Estimates, from a fitted model

For each compound: ML-estimated Young modulus [gigapascals]; ML-estimated Debye temperature θ_D [K]; ML-estimated linear thermal expansion coefficient [10⁻⁶/K]
Sc3Pt: 65, 227, 12.5
Ta0.6Nb0.4Ag2: 146, 247, 11.9